{"formula": "Sr2SnSe4", "sg": "Ama2, #40", "xc": "ML-DFT-HSE06", "formation enthalpy [eV atom⁻¹]": -1.47}
{"formula": "ZnAl10O16", "sg": "Fmm2", "xc": "ML-DFT-r2SCAN", "ε∞": 3.00}
{"formula": "YScH2O2", "sg": "I-42d, #122", "xc": "ML-DFT-r2SCAN", "formation enthalpy [eV atom⁻¹]": -2.43}
{"formula": "Zr6SiGeC2", "sg": "Pnma", "xc": "ML-DFT-r2SCAN", "formation enthalpy [eV atom⁻¹]": -0.85}
{"formula": "Ti6Nb4O7", "sg": "P4/mmm", "xc": "ML-DFT-PBEsol", "estimated band gap [eV]": 0.00}
{"formula": "FeCoB (101)", "sg": "Fmmm, #69", "xc": "ML-DFT-PBEsol", "E_vac − EF [eV]": 4.60}
{"formula": "MoCrAl3Ga", "sg": "C2, #5", "xc": "ML-r2SCAN, quasi-harmonic to first order", "average linear CTE at 300 K (r2SCAN) [ppm/°C]": 11.6}
{"formula": "CsK2PrSb2O6", "sg": "P-3", "xc": "ML-r2SCAN+rVV10", "remark": "without LO-TO splitting", "maximum zone-center phonon frequency (no LO-TO splitting) [cm-1]": 754}
{"formula": "CuTa2S4 (311)", "sg": "Fd-3m, #227", "xc": "ML-RPBE", "RPBE adsorption energy of S [eV]": -1.09}
{"formula": "NdSmAl2O6", "sg": "R32, #155", "xc": "ML-DFT-HSE06", "remark": "4f levels left out", "estimated band gap [eV]": 6.01}
{"formula": "Sc4CON2", "sg": "I4/mmm, #139", "xc": "ML-DFT-r2SCAN", "modulus of rigidity [GPa]": 157}
{"formula": "amorphous germanium-arsenic-tellurium-selenium (12 at.% Ge, 15 at.% As, 4 at.% Te and 69 at.% Se)", "xc": "ML-r2SCAN with HSE06's shift", "remark": "a learned potential made the glass; this method failed a lab check", "estimated band gap energy by the Tauc method [eV]": 1.58}
{"formula": "Sr4SiSe2", "sg": "Amm2, #38", "xc": "ML-DFT-r2SCAN", "formation enthalpy [eV atom⁻¹]": -1.46}
{"formula": "amorphous Hf43Zr33Al24 oxynitride with 46% N", "xc": "ML-r2SCAN+rVV10", "remark": "a learned potential made the glass", "Young's modulus (Y) [GPa]": 159}
{"formula": "Ga2MoO6", "sg": "P63/mcm, #193", "xc": "ML-DFT-r2SCAN", "modulus of rigidity [GPa]": 93}
{"formula": "Sr3Co2O5Cl2", "sg": "Imm2, #44", "xc": "ML-r2SCAN+U", "remark": "without LO-TO splitting", "maximum zone-center phonon frequency (no LO-TO splitting) [cm-1]": 676}